Calculated results with some random noise added

Crystal & Symmetry & System & Functional & Remark & Result \\
\hline
m-HfO2 & - & pair made of a Ba substitutional on Hf and a W substitutional on Hf & approximate HSE06 & some electrons of Ba_Hf–W_Hf(-3) may be the host's own & binding energy of the complex for Ba_Hf (q = -2) + W_Hf (q = -1) ⇌ (Ba_Hf-W_Hf) (q = -3) (energy released on pairing) -0.78 eV \\
sphalerite-type CdTe & - & pair made of a Cl substitutional on Te and a Na substitutional on Cd & approximate HSE06 & - & binding energy of the complex for neutral pair from neutral constituents (energy released on pairing) 1.99 eV \\
rock-salt MgO & - & pair made of a B substitutional on Mg and a Ti substitutional on Mg & approximate HSE06 & B_Mg–Ti_Mg can rearrange into a lower defect & binding energy of the complex for B_Mg (q = -1) + Ti_Mg (q = 0) ⇌ (B_Mg-Ti_Mg) (q = -1) (energy released on pairing) 0.41 eV \\
ordered Hf0.5Zr0.5O2 & Pc & pair made of a Sc substitutional on Hf and a missing O atom, an ordered alloy & approximate HSE06 & - & binding energy of the complex for Sc_Hf (q = -1) + V_O (q = +1) ⇌ (Sc_Hf-V_O) (q = 0) (energy released on pairing) 0.19 eV \\
quartz-type GeO2 & - & pair made of an Y substitutional on Ge and a H interstitial defect & approximate HSE06 & the host may rearrange around Y_Ge–H_i(+2); Y_Ge can rearrange into a lower defect; the host may rearrange around Y_Ge(+1) & binding energy of the complex for Y_Ge (q = +1) + H_i (q = +1) ⇌ (Y_Ge-H_i) (q = +2) (energy released on pairing) 0.49 eV \\
Si2N2O & Cmc21 & vacancy of N next to a vacancy of Si & approximate HSE06 & v_N–v_Si(-1) can rearrange into a lower defect; v_N–v_Si can rearrange into a lower defect; v_N can rearrange into a lower defect; the host may rearrange around v_Si(-2); v_Si can rearrange into a lower defect & binding energy of the complex for V_N (q = +1) + V_Si (q = -2) ⇌ (V_N-V_Si) (q = -1) (energy released on pairing) 5.24 eV \\
4H-SiC & - & pair made of an As substitutional on Si and a Be substitutional on Si & approximate HSE06 & - & binding energy of the complex for neutral pair from neutral constituents (energy released on pairing) 3.45 eV \\
wurtzite ZnO & P63mc & F on O's site next to Mg on Zn's site & approximate HSE06 & - & binding energy of the complex for n-type limit, E_F = E_c (energy released on pairing) -0.07 eV \\
InGaZnO4 & P2/m & Li on Zn's site next to a vacancy of O, an ordered alloy & approximate HSE06 & - & binding energy of the complex for neutral pair from neutral constituents (energy released on pairing) 2.4 eV \\
α-SnO & P4/nmm & pair made of a F substitutional on O and a Ga substitutional on Sn & approximate HSE06 & - & binding energy of the complex for F_O (q = +1) + Ga_Sn (q = +1) ⇌ (F_O-Ga_Sn) (q = +2) (energy released on pairing) 0.58 eV \\
diamond cubic Si & - & pair made of Au on a lattice site and S on a lattice site & approximate HSE06 & - & binding energy of the complex for neutral pair from neutral constituents (energy released on pairing) 2.34 eV \\
corundum (Al2O3) & - & pair made of a Ca substitutional on Al and a Si substitutional on Al & approximate HSE06 & - & binding energy of the complex for Ca_Al (q = +1) + Si_Al (q = +1) ⇌ (Ca_Al-Si_Al) (q = +2) (energy released on pairing) -0.06 eV \\
bixbyite In2O3 & Ia-3 & Mg on In's site next to W on In's site & approximate HSE06 & - & binding energy of the complex for neutral pair from neutral constituents (energy released on pairing) 3.07 eV \\
zircon-type HfSiO4 & - & pair made of an Al substitutional on Si and a P substitutional on Si & approximate HSE06 & - & binding energy of the complex for Al_Si (q = -1) + P_Si (q = +1) ⇌ (Al_Si-P_Si) (q = 0) (energy released on pairing) 0.29 eV \\
zinc-blende GaAs & F-43m & pair made of a Ga-on-As antisite and a S substitutional on As & approximate HSE06 & - & binding energy of the complex for Ga_As (q = -2) + S_As (q = +1) ⇌ (Ga_As-S_As) (q = -1) (energy released on pairing) 0.53 eV \\
wurtzite GaN & - & pair made of a C substitutional on Ga and a Mn substitutional on Ga & approximate HSE06 & - & binding energy of the complex for C_Ga (q = +1) + Mn_Ga (q = +1) ⇌ (C_Ga-Mn_Ga) (q = +2) (energy released on pairing) -0.29 eV \\
anatase (TiO2) & - & pair made of a N substitutional on O and a N substitutional on O & approximate HSE06 & N_O–N_O(+6) may not be converged; a level of N_O–N_O may be missing & binding energy of the complex for N_O (q = +2) + N_O (q = +4) ⇌ (N_O-N_O) (q = +6) (energy released on pairing) 2.55 eV \\
diamond (C) & - & pair made of Be on a lattice site and Be on a lattice site & approximate HSE06 & - & binding energy of the complex for Be_C (q = -1) + Be_C (q = -1) ⇌ (Be_C-Be_C) (q = -2) (energy released on pairing) 2.7 eV \\
zinc-blende InP & - & pair made of a Sn substitutional on In and a missing In atom & approximate HSE06 & Sn_In–v_In can rearrange into a lower defect; v_In can rearrange into a lower defect & binding energy of the complex for E_F = E_v + E_g/2 (energy released on pairing) 0.63 eV \\
zinc-blende ZnSe & - & pair made of an Al substitutional on Zn and a Li substitutional on Zn & approximate HSE06 & - & binding energy of the complex for p-type limit, E_F = E_v (energy released on pairing) 0.26 eV \\
zinc-blende Si0.5Ge0.5 & - & pair made of a P substitutional on Si and a missing Si atom, an ordered alloy & approximate HSE06 & P_Si–v_Si(+1) can rearrange into a lower defect; P_Si–v_Si can rearrange into a lower defect; P_Si(+1) can rearrange into a lower defect & binding energy of the complex for P_Si (q = +1) + V_Si (q = 0) ⇌ (P_Si-V_Si) (q = +1) (energy released on pairing) 0.06 eV \\
β-Si3N4 & P63/m & interstitial H next to interstitial O & approximate HSE06 & - & binding energy of the complex for neutral pair from neutral constituents (energy released on pairing) 2.89 eV \\
monoclinic ZrO2 & P21/c & Ge on Zr's site next to Ta on Zr's site & approximate HSE06 & some electrons of Ge_Zr–Ta_Zr(-2) may be the host's own & binding energy of the complex for Ge_Zr (q = -2) + Ta_Zr (q = 0) ⇌ (Ge_Zr-Ta_Zr) (q = -2) (energy released on pairing) 0.04 eV \\
2H-MoS2 & P63/mmc & F on S's site next to a vacancy of Mo & approximate HSE06 & v_Mo(-3) may not be converged & binding energy of the complex for n-type limit, E_F = E_c (energy released on pairing) 1.74 eV \\